Surrogate-model predictions

Fd-3m TiW(111) [bcc (111)] on P63mc Ru7B3(10-10) / surrogate r2SCAN+rVV10 / work of separation 5.88 J m⁻²